# Approximate values from a learned model (not simulated directly)

Co2O3F (No. 63) | ML-HSE | predicted electronic band gap 0.41 eV
Ca2MgSi2O7 (No. 15) | ML-GW (G0W0@r2SCAN) | predicted electronic band gap 7.90 eV
Y6SnSe3Te2 (C2/m) | ML-HSE | predicted electronic band gap 0.00 eV
LuAgGe2Te2S2 (P21/m) | ML-HSE | predicted electronic band gap 1.17 eV